Task: estimate the ML-r2SCAN meta-GGA result for Ho2La3Si5 in Cm (remark: 4f levels left out).
Answer: estimated bandgap 0.0 eV

Task: estimate the ML-HSE06 + spin-orbit coupling result for the Sn0.125Ge0.875/AlAs heterojunction on Ge(001) (remark: this method failed a lab check).
Answer: conduction band offset of the second layer with respect to the first layer 0.0 eV

Q: What does ML-r²SCAN+U give for Dy2Ti3SbP6O24 in R3 (remark: 4f levels left out)?
A: The estimated bandgap is 1.2 eV.

Q: What does ML-r2SCAN meta-GGA give for NaPdCu2Sb2 in P-3m1?
A: The bulk resistivity at room temperature is 22 micro-ohm cm.

Q: What does ML-r²SCAN with HSE06's shift give for amorphous silicon aluminum barium oxynitride (Si0.65Al0.23Ba0.12O1.24N0.35) (remark: a learned potential made the glass; this method failed a lab check)?
A: The estimated E_Tauc is 5.5 eV.

Q: What does ML-r2SCAN meta-GGA give for amorphous N0.63P0.37 (mass density 2.735 g cm⁻³) (remark: a learned potential made the glass)?
A: The static relative permittivity is 8.

Task: estimate the ML-r²SCAN+rVV10 result for amorphous Ca0.62Se0.38 (remark: a learned potential made the glass).
Answer: E_form -1.3 eV atom⁻¹

Q: What does ML-r2SCAN meta-GGA give for SnScTbS5 in P-3m1 (remark: without LO-TO splitting)?
A: The highest phonon wavenumber at q = 0 (without LO–TO splitting) is 358 cm⁻¹.

Task: estimate the ML-r²SCAN with HSE06 band edges result for As on S's site in ScInGa2S6 in P31 (remark: further charges may be stable).
Answer: acceptor ionization energy (0/-1) 1.1 eV

Q: What does ML-HSE06 + spin-orbit coupling give for the In0.6875Al0.25Ga0.0625As/Al0.125Ga0.875As0.8125Sb0.1875 heterojunction on InP(001) (remark: this method failed a lab check)?
A: The valence band offset of the first layer with respect to the second layer is -0.3 eV.

Q: What does ML-r²SCAN with HSE06 band edges give for a film of TiTa on Ge(111) (remark: this method failed a lab check)?
A: The electron injection barrier is 0.5 eV.

Task: estimate the ML-r²SCAN+rVV10 result for α-SnWO4(010) on top of cubic LaPt2(111) (remark: this method failed a lab check).
Answer: work of separation (WoS) 2.4 J m⁻²

Q: What does ML-HSE06 + spin-orbit coupling give for the Ga0.1875In0.8125As/Ga0.25In0.75P heterojunction on In0.4375Ga0.5625As(001) (remark: this method failed a lab check)?
A: The conduction band offset of the second layer with respect to the first layer is 0.5 eV.

Task: estimate the ML-r2SCAN meta-GGA result for Ag16Cr8AuO4(PO4)7 in P1.
Answer: formation enthalpy -1.5 eV atom⁻¹

Task: estimate the ML-r²SCAN+rVV10 result for Pnma Ba3GeO(010) on I41/amd In2S3(001) (remark: this method failed a lab check).
Answer: work of separation (WoS) 1.3 J m⁻²

Q: What does ML-r²SCAN+rVV10 give for ZnHgSeS in R3m?
A: The bulk modulus B is 64 GPa.

Q: What does ML-r²SCAN+rVV10 give for amorphous Si0.45Ge0.3Se0.25 (remark: a learned potential made the glass)?
A: The ρ is 3.9 g/cm^3.

Q: What does ML-r²SCAN with HSE06 band edges give for cobalt on the magnesium site (Co_Mg) in antifluorite Mg2C (optimal growth conditions for forming the defect) (remark: further charges may be stable)?
A: The midgap formation energy is 1.5 eV.

Task: estimate the ML-r2SCAN meta-GGA result for a neutral antimony monovacancy (V_Sb) in Cr2Sb in P4/mmm (antimony chemical potential at its upper limit).
Answer: E_form 2.2 eV

Task: estimate the ML-r2SCAN meta-GGA result for a crystalline WN electrode on ZrO2, with 4.5 interfacial O atoms per nm² (remark: a learned potential made the glass).
Answer: work of separation with slabs frozen at the interface geometry 4.2 J m⁻²

Task: estimate the ML-r2SCAN meta-GGA result for Ga2Sr6P9H3O30 in P2.
Answer: estimated bandgap 5.7 eV

Task: estimate the ML-r2SCAN meta-GGA result for a (015)-oriented surface of ZnPt2Ca2 in Immm.
Answer: E_surf 1.0 J m⁻²

Q: What does ML-r²SCAN+rVV10 give for monolayer antimonene on Re(10-10)?
A: The unrelaxed interfacial cleavage energy is 3.2 J m⁻².

Task: estimate the ML model of the study of adsorption in HSE06+D4 (starting from r²SCAN+rVV10's structures) result for a (110)-oriented surface of Nb25Hf5Te8 in P4_322.
Answer: H adsorption energy (HSE06+D4) -1.2 eV

Q: What does ML-HSE06 hybrid DFT give for amorphous La50Al28Ti12Si10 oxide (remark: a learned potential made the glass)?
A: The estimated bandgap with tail states is 5.0 eV.

Q: What does ML-r2SCAN meta-GGA give for Ni2AlSbO6 in Cm?
A: The isotopically pure average lattice thermal conductivity at 300 K (r2SCAN, BTE) is 17 W m⁻¹ K⁻¹.

Q: What does ML-r²SCAN+rVV10 give for Pm-3m CoAl(111) on P21/m Bi2In4S9(101) (remark: this method failed a lab check)?
A: The work of separation (WoS) is 2.2 J m⁻².

Q: What does ML-r2SCAN meta-GGA give for Mg2Al2AgTePd5 in C2/m?
A: The bare plasma frequency ωpl is 5.0 eV.

Task: estimate the ML-r²SCAN+rVV10 result for 2L-ReAg2Te6 (remark: this method failed a lab check).
Answer: reversible work of separation per unit interface area 0.40 J m⁻²

Q: What does an ML model of a dielectric-dependent hybrid + spin-orbit coupling give for the SrHf0.75Zr0.25O3/PbTi0.75Hf0.25O3 heterojunction on BaHf0.5Ti0.5O3(001) (remark: this method failed a lab check)?
A: The conduction band offset of the second layer with respect to the first layer is -2.3 eV.

Q: What does ML-r²SCAN+rVV10 give for Mg/Cd site exchange in CdMg3Te4 in P-43m (charge: 0)?
A: The formation energy of a pair of neighbouring anti-site defects is 0.0 eV.

Q: What does ML-G0W0 with spin-orbit coupling give for In4TlY2CsI12 in P1?
A: The estimated bandgap is 3.4 eV.